According to ML-r²SCAN, Ag3Al5 in #12 has an elastic stiffness constant C11 of 152 GPa.
According to ML-r²SCAN, SrPdRhO6 in P312 has an elastic stiffness constant C11 of 200 GPa.
According to ML-r2SCAN+rVV10, C8H16CuN8Pt in #2 has an elastic stiffness constant C11 of 22 GPa.
According to ML-r²SCAN, CCaMo2Si2 in #123 has an elastic stiffness constant C11 of 319 GPa.
At the ML-r²SCAN level, WRuMn in Imma shows an elastic stiffness constant C11 of 405 GPa.
At the ML-r²SCAN level, MgSnZr in #107 shows an elastic stiffness constant C11 of 134 GPa.
According to ML-r2SCAN+U, YCrTeO6 in P-31c has an elastic stiffness constant C11 of 308 GPa.
At the ML-r²SCAN level, As4CdGa4S in #160 shows an elastic stiffness constant C11 of 132 GPa.
At the ML-r²SCAN level, CaGa2Mg4 in #65 shows an elastic stiffness constant C11 of 76 GPa.
At the ML-r²SCAN level, Cu2RhZn5 in #139 shows an elastic stiffness constant C11 of 205 GPa.
According to ML-r²SCAN, Cr2Zr in #227 has an elastic stiffness constant C11 of 158 GPa.
At the ML-r²SCAN level, Ga3Ge14Ni50S8Sc3 in #115 shows an elastic stiffness constant C11 of 270 GPa.
According to ML-r²SCAN, Ca3InTe4 in #221 has an elastic stiffness constant C11 of 76 GPa.
According to ML-r²SCAN, Sc2Al7Ga2Pt in P4/mmm has an elastic stiffness constant C11 of 174 GPa.
According to ML-r²SCAN, Al3AuFeHf3Rh in #174 has an elastic stiffness constant C11 of 245 GPa.
According to ML-r2SCAN+U, BaNi2O4 in #6 has an elastic stiffness constant C11 of 169 GPa.